Estimated by a model fitted to DFT

An extra, interstitial N atom beside P at a Te site in zinc-blende ZnTe was studied in estimated HSE06, where its energy gain upon P_Te(-1) + N_i(0) → P_Te–N_i(-1) equals 0.49 eV.

Interstitial iron beside an yttrium atom occupying a gallium site in zinc-blende GaAs [F-43m] was studied in ML-estimated HSE06, where its binding energy with the Fermi level at mid-gap equals 0.16 eV.

Within ML-estimated HSE06, the Cl_i defect with Na substituting for Mo as its nearest neighbour in bulk 2H-MoS2 is found to have a binding energy evaluated at the valence band's top of 1.61 eV.

Within estimated HSE06, the Li_Ga-Y_Ga pair in wurtzite GaN [P63mc] is found to have a binding energy (positive if they attract) (Li_Ga(+1) + Y_Ga(0) → Li_Ga–Y_Ga(+1)) of 0.41 eV.

The nearest-neighbour configuration of a single Y atom replacing Si and Si occupying one O site in α-quartz SiO2 was studied in ML-HSE06, where its binding energy (positive if they attract) (Si_O(+2) + Y_Si(-1) → Si_O–Y_Si(+1)) equals 5.06 eV.

Interstitial H directly beside Re at a site normally held by Hf in monoclinic HfO2 [P21/c] was studied in ML-estimated HSE06, where its binding energy (attraction positive) for Re_Hf(0) + H_i(-1) → Re_Hf–H_i(-1) equals 0.42 eV.

Within estimated HSE06, a complex of Ga replacing a Zr atom and a Na atom at an interstitial site in HfZrO4 [Pc] (an ordered alloy) is found to have an association energy for Ga_Zr(0) + Na_i(+1) → Ga_Zr–Na_i(+1) of 0.45 eV.

The Se_Si-N_i complex in 4H-SiC was studied in ML-estimated HSE06, where its E_B (neutral) equals 1.42 eV.

Within ML-HSE06, the 1NN complex of the As_In substitutional defect with C substituting for In in bixbyite In2O3 is found to have a binding energy (positive if they attract) (As_In(0) + C_In(+1) → As_In–C_In(+1)) of 1.32 eV.

The nearest-neighbour pair of P occupying one Si site and Sc occupying one Si site in beta-Si3N4 was studied in ML-estimated HSE06, where its binding energy associated with P_Si(+1) + Sc_Si(-1) → P_Si–Sc_Si(0) equals 0.87 eV.

Interstitial Cr with C on the O sublattice as its nearest neighbour in α-Al2O3 [R-3c] was studied in ML-HSE06, where its defect-pair binding energy for C_O(+3) + Cr_i(+2) → C_O–Cr_i(+5) equals -0.89 eV.

Within ML-estimated HSE06, Ti on Al's site next to interstitial Fe in wurtzite AlN [P63mc] is found to have a binding energy of the pair in charge state 0 of 0.67 eV.